Estimates for ideal, clean interfaces

Compound & Method & Remark & Work of separation [J/m²] \\
\hline
trigonal TiTe$_{2}$(0001)/hexagonal TaSi$_{2}$(10$\bar{1}$0) interface & estimated r2SCAN+rVV10 & - & 1.31 \\
monoclinic BaBiO$_{3}$(111)/HfO$_{2}$(010) (Pbca) interface & estimated r2SCAN+rVV10 & - & 1.85 \\
P21/c Co2Al9(001) on Pa-3 PdAs2(100) & estimated r2SCAN+rVV10 & - & 2.38 \\
rhombohedral PdCoO$_{2}$(0001)/rhombohedral MoB$_{2}$(10$\bar{1}$4) interface & estimated r2SCAN+rVV10 & - & 4.51 \\
Cu(111) on CaZrO3(001) (orthorhombic perovskite structure) & estimated r2SCAN+rVV10 & this method failed a lab check: a work of adhesion's change between two substrates & 1.1 \\
monoclinic TaON(100)/orthorhombic InPO$_{4}$(011) interface & estimated r2SCAN+rVV10 & - & 1.66 \\
B2 HoRh(111)/rhombohedral RbHoSe$_{2}$(10$\bar{1}$4) interface & estimated r2SCAN+rVV10 & this method failed a lab check: work of separation & 1.27 \\
C2/m Pt3Si(10-1) on Pm-3m TbMg(100) & estimated r2SCAN+rVV10 & - & 4.03 \\